Machine-learning estimates for possibly hypothetical materials (not calculations):

| crystal | theory | interface energy E_int [J m-2] |
|---|---|---|
| K on a 3C-SiC (001) substrate | ML-r²SCAN | 1.87 |
| ZrB12 on CdZnTe2(001) | ML-r²SCAN | 1.52 |
| Ti4P3 on an O-terminated diamond (110) substrate | ML-r²SCAN | -3.30 |
| Ta3B4 on InAs(001) | ML-r²SCAN | 1.65 |
| MoB on GaSb(001) | ML-r²SCAN | 1.69 |
| Pt3Si on a GaAs (001) substrate | ML-r²SCAN | 0.45 |
| V3Pd on a 6H-SiC (0001) substrate | ML-r²SCAN | 1.44 |
| LaS on a Si (001) substrate, with interfacial Se | ML-r²SCAN | 0.51 |
| ErS on InP(001) | ML-r²SCAN | 0.12 |
| Ta3Au on an InGaP2 (110) substrate | ML-r²SCAN | 0.51 |
| Ta5Si3 on an O-terminated diamond (001) substrate | ML-r²SCAN | -2.11 |
| Ti3Ir on a H-terminated diamond (111) substrate | ML-r²SCAN | 0.97 |
| Ba on a BP (001) substrate | ML-r²SCAN | -1.05 |
| Hf3Rh5 on an AlGaN2 (000-1) substrate | ML-r²SCAN | 1.72 |
| Ta2B on a H-terminated diamond (110) substrate | ML-r²SCAN | 2.29 |
| V on GaN(0001) | ML-r²SCAN | -0.84 |
| AuCu3 on a Ga2AsSb (001) substrate | ML-r²SCAN | 0.73 |
| IrSn2 on a CdZnTe2 (001) substrate | ML-r²SCAN | 0.83 |
| TiC on AlN(10-10) | ML-r²SCAN | 1.94 |
| TiCu2Al on a β-Ga2O3 (100) substrate | ML-r²SCAN | -1.57 |
| Pd on c-BN(110) | ML-r²SCAN | 3.54 |
| ReB2 on AlGaSb2(001) | ML-r²SCAN | 2.45 |
| CaGe2 on InAlP2(001) | ML-r²SCAN | -0.37 |
| Rh2Ge on CdTe(001) | ML-r²SCAN | 0.93 |